Rough figures, taken from calculations and perturbed at random.

Within approximate r2SCAN+rVV10 with HSE06 band edges, the band offset CBM(film) − CBM(substrate) for an aluminum antimonide (110)/Gd3NbO7(100) stack (remark: 4f levels left out) comes to 1.14 eV.
For an indium oxide (100)/platinum(II) sulfide (101) stack, the band offset CBM(film) − CBM(substrate) expected from approximate r2SCAN+rVV10 with HSE06 band edges is about -1.1 eV.
The approximate r2SCAN+rVV10 with HSE06 band edges data give the band offset CBM(film) − CBM(substrate) for R-3m BaTiF6(01-12) on R-3c GaF3(10-14) as about 0.31 eV.
Using approximate r2SCAN+rVV10 with HSE06 band edges, we find that the band offset CBM(film) − CBM(substrate) for P63mc CdS(11-20) on P3121 GeO2(10-11) is -1.18 eV.
The entry for an AlGaAs2(112) [zincblende (110)]/HfPdSn(110) stack records the approximate r2SCAN+rVV10 with HSE06 band edges band offset CBM(film) − CBM(substrate) as 0.91 eV.
[approximate r2SCAN+rVV10 with HSE06 band edges] The band offset CBM(film) − CBM(substrate) for a cubic carbon(100)/GeAsSe(001) stack is 3.17 eV.
The approximate r2SCAN+rVV10 with HSE06 band edges data give the band offset CBM(film) − CBM(substrate) for a SrTa4O11(10-12)/calcium chloride (010) stack as -2.5 eV.
Checked the approximate r2SCAN+rVV10 with HSE06 band edges band offset CBM(film) − CBM(substrate) for a magnesium oxide (100)/niobium iron antimonide (100) stack and got 2.92 eV.
We report the approximate r2SCAN+rVV10 with HSE06 band edges band offset CBM(film) − CBM(substrate) for a calcium pyroniobate (110)/ferroelectric orthorhombic zirconia(110) stack as -1.8 eV.
Approximate r2SCAN+rVV10 with HSE06 band edges band offset CBM(film) − CBM(substrate) for a calcium oxide (100)/strontium titanate (100) stack: 1.07 eV.
With the approximate r2SCAN+rVV10 with HSE06 band edges functional, the band offset CBM(film) − CBM(substrate) for P63mc BeO(11-20) on P63mc CdSe(10-10) works out to 4.4 eV.
The approximate r2SCAN+rVV10 with HSE06 band edges prediction for the band offset CBM(film) − CBM(substrate) of a boron arsenide (110)/lanthanum lutetium oxide (100) stack is about -1.0 eV.
With the approximate r2SCAN+rVV10 with HSE06 band edges functional, the band offset CBM(film) − CBM(substrate) for Pnnm RuSb2(110) on F-43m TiPtSn(110) works out to about -0.55 eV.
Note that the approximate r2SCAN+rVV10 with HSE06 band edges band offset CBM(film) − CBM(substrate) for F-43m GaSb(110) on Fm-3m KI(110) is about -1.57 eV.
